Crystal	Theory	Remark	Φ_Bn [eV]
monolayer GaS on Ag(111)	ML-r²SCAN+rVV10 with HSE06 band edges	this method failed a lab check	0.46
monolayer MoSSe (Se side down) on TiN(110)	ML-r²SCAN+rVV10 with HSE06 band edges	this method failed a lab check	0.46
monolayer PdSe2 on RuAl(110)	ML-r²SCAN+rVV10 with HSE06 band edges	this method failed a lab check	1.00
nickel disilicide (111)/tungsten diselenide monolayer junction	ML-r²SCAN+rVV10 with HSE06 band edges	this method failed a lab check	0.94
titanium disulfide/zirconium disulfide monolayer junction	ML-r²SCAN+rVV10 with HSE06 band edges	this method failed a lab check	0.86
aluminum(100)/hafnium disulfide monolayer junction	ML-r²SCAN+rVV10 with HSE06 band edges	this method failed a lab check	0.31
titanium disulfide/bismuth oxychloride monolayer junction	ML-r²SCAN+rVV10 with HSE06 band edges	this method failed a lab check	1.27
vanadium disulfide/zirconium trisulfide monolayer junction	ML-r²SCAN+rVV10 with HSE06 band edges	this method failed a lab check	0.95